| formula | symmetry | system | method | remark | result |
|---|---|---|---|---|---|
| a-Te₅₈As₃₃Se₉ | - | - | ML-r2SCAN+rVV10 | a learned potential made the glass | formation energy per atom (E_form) 0.10 eV atom⁻¹ |
| GeS monolayer/Ru(0001) interface | - | - | ML-r2SCAN+rVV10 | - | work per unit area to rigidly separate the interface 2.50 J/m2 |
| monolayer WS2 on Ag(100) | - | - | ML-r2SCAN+rVV10 with HSE06 band edges | this method failed a lab check | n-type Schottky barrier height 0.49 eV |
| Ca2V3BiAl4 | P1 | - | ML-r2SCAN | - | K0 62 GPa |
| I4̄2d AgAlTe₂(101)/Pna2₁ MgGeN₂(010) | - | - | ML-r2SCAN+rVV10 | this method failed a lab check | work of separation W_sep 0.95 J/m2 |
| Li3ICl2 | Imm2 | - | ML-HSE06 | - | predicted band gap 5.57 eV |
| Bi3Ga5S12 | Ia-3d | - | ML-r2SCAN | without LO-TO splitting | highest phonon wavenumber at q = 0 (without LO–TO splitting) 386 cm^-1 |
| As₂Ba₄Cd₆MgP₆(112̄) surface | C2/m | from the bulk band edges | ML-r2SCAN+rVV10 | - | ionisation energy 3.68 eV |
| Mo₃Si/β-Ga₂O₃(100) stack | - | - | ML-r2SCAN | - | interface energy E_int 1.31 J/m2 |
| As₂CsInMg | C2/m | - | ML-r2SCAN+rVV10 | - | electron effective mass 0.156 mₑ |
| C₁₃H₁₉BO₃(010) surface | P1̄ | - | ML-r2SCAN | - | surface formation energy 0.03 J/m2 |
| InIrO(001) surface | P4̄m2 | - | ML-RPBE | - | energy of adsorption of CH₃ (GGA-RPBE) 0.57 eV |
| Zr3TiSe2O12 | I-4 | - | ML-r2SCAN | - | mean κ_lat at 300 K with no phonon–isotope scattering (r2SCAN phonon BTE) 2.66 W/(m K) |
| R3̄m Tl₂O(0001)/R3̄m RbErS₂(0001) heterojunction | - | - | ML-r2SCAN+rVV10 with HSE06 band edges | 4f levels left out | VBM of Tl₂O relative to RbErS₂ -0.98 eV |
| K₂MnO₄ | P3 | - | ML-HSE06 | - | ε∞ 2.70 |
| AgZnSiTe3 | P21/c | - | ML-r2SCAN | - | K0 23.4 GPa |